Calculated results with some random noise added

We ran approximate HSE06 on the Y_Hf-Zr_Hf complex in monoclinic HfO2 and found that its transition level above valence band (+1/0) is 0.31 eV.